ML-r2SCAN gives Rb18U3Tc2O21 [#2] a C12 of 29 GPa.